# Learned estimates of DFT results (not simulated directly)

## Sb2Se2S bilayer
ML-r2SCAN+rVV10 results
remark: this method failed a lab check
work of separation: 0.297 J/m²

## ScAl7O12 (space group Pc), (010) surface, from the bulk band edges
ML-DFT (r2SCAN) results
ionization potential: 7.56 eV

## Li2ThPt3(0001) surface (space group P6/mmm)
ML-DFT (r2SCAN) results
work function: 3.10 eV

## Cu2ZnSiSe4 (space group Pmn21), S on Si's site
ML-hybrid DFT (HSE06) results
remark: further charges may be stable
transition level above valence band (+1/0): 0.29 eV

## KNaNi2TeS(001) surface (space group Pmmn)
ML-DFT (r2SCAN) results
ionization potential: 2.06 eV

## ZnxMg1−xSe (x = 0.5)–AlxGa1−xAs (x = 0.25) heterointerface, strained to GaP (001)
ML-HSE06 + SOC results
remark: this method failed a lab check
hole barrier from the first layer into the second: -1.24 eV

## IrSCl (space group P3m1)
ML-hybrid DFT (HSE06) results
estimated band gap: 2.52 eV

## MgZn3Se4 (space group P-43m), point defect Ti_Se
an ML model of the study of a defect (r2SCAN, against HSE06's band edges) results
remark: further charges may be stable
defect's formation energy in mid-gap, under the growth that favours it: 3.27 eV

## InAlAs2(110)–palladium antimonide interface
ML-r2SCAN with HSE06 band edges results
remark: this method failed a lab check
electron barrier: 0.65 eV

## vanadium ditelluride–1L bismuth telluride interface
ML-r2SCAN+rVV10 results
unrelaxed work of separation: 0.26 J/m²

## YScO3 (space group P6_3cm)
ML-DFT (r2SCAN) results
static permittivity: 15.0

## melt-quenched amorphous Ge21Si10Se69 (at.%)
ML-hybrid DFT (HSE06) results
remark: a learned potential made the glass
estimated gap without tail states: 2.42 eV

## Ag3Au2 (space group Immm)
ML-DFT (r2SCAN) results
estimated band gap: 0.00 eV

## melt-quenched amorphous Sr24Te19Se57 (at.%)
ML-DFT (r2SCAN) results
remark: a learned potential made the glass
static dielectric constant: 18.3

## amorphous Mg0.7Pd0.3O1 on 4H-SiC
ML-r2SCAN with hybrid band edges results
remark: a learned potential made the glass; this method failed a lab check
electron barrier: -0.67 eV

## Cu5Si(11-20) surface (space group P6_322)
an ML model of the study of adsorption in HSE06 (starting from r2SCAN's structures) results
adsorption energy of H by HSE06: -0.31 eV